These calculated values have been blurred a little, so none is exact

approximate hybrid DFT (HSE06) run on monoclinic HfO2 (P21/c), N on O's site next to Sc on Hf's site (remark: N_O–Sc_Hf(+4) has rearranged away from the named sites; the host may rearrange around N_O(+6); N_O(+6) may not be converged; the host may rearrange around Sc_Hf(+1)) finished: binding energy of the complex (energy cost of separating the pair) for Fermi level at the host's own trapped hole's level = 0.91 eV